Values estimated by a neural network for possibly hypothetical materials.

1. Ag2 Ge1 I6 [P2_1/c]: ML-r2SCAN electronic permittivity 6.0
2. YAg2Zn9 [R-3m], Ag and Zn on each other's sites, charge: 0: ML-r2SCAN energy to exchange two nearby atoms 0.0 eV
3. Ca1 Ni2 O5 [Pnma]: ML-r²SCAN, quasi-harmonic to first order mean linear thermal expansion at 300 K by r2SCAN 7 10⁻⁶/K
4. Be3 N2 O6 Si3 [R3]: ML-r2SCAN (remark: without LO-TO splitting) highest zone-center phonon frequency 1103 cm⁻¹
5. Zr3Rh4Si4 [Immm]: ML-r2SCAN bulk modulus 198 GPa
6. TiV2O7 [R-3]: ML-r²SCAN+U predicted band gap 2.5 eV
7. Sc4IrAu3 [P4/mmm]: ML-r2SCAN formation energy -0.9 eV per atom
8. Ga(010) on LiYF4(101) (scheelite structure): ML-r²SCAN+rVV10 (remark: this method failed a lab check) work of separation 0.3 J/m²
9. Cr2AlC (10-10) [P6_3/mmc]/RbCaF3 (100) [Pm-3m] interface: ML-r²SCAN+rVV10 (remark: this method failed a lab check) work of separation 0.5 J/m²
10. Ca4Sb2O (001) [I4/mmm] on top of TlSbTe2 (10-14) [R-3m]: ML-r²SCAN+rVV10 with HSE06 band edges valence offset (film less substrate) -0.1 eV
11. CrN (100) [Fm-3m] on top of ZnSe (110) [F-43m]: ML-r²SCAN+rVV10 with HSE06 band edges valence offset (film less substrate) 0.7 eV
12. Sc4AsP2S [P2/m]: ML-PBEsol bulk modulus 102 GPa
13. Be2 F8 W1 [Pmm2]: ML-r2SCAN bulk modulus 24 GPa
14. YVO4 (100) [I4_1/amd]/GaAs (111)A [F-43m] interface, fit 2: ML-r²SCAN+rVV10 (remark: this method failed a lab check) work of separation 0.7 J/m²
15. Ag3 Cr3 Ge5 Sn3 Te15 [Pm]: ML-r²SCAN+rVV10 predicted band gap 0.0 eV
16. Ni3B (010) [Pnma] deposited on ZnAl2O4 (111) [Fd-3m]: ML-r²SCAN+rVV10 with HSE06 band edges (remark: this method failed a lab check) electron barrier 2.6 eV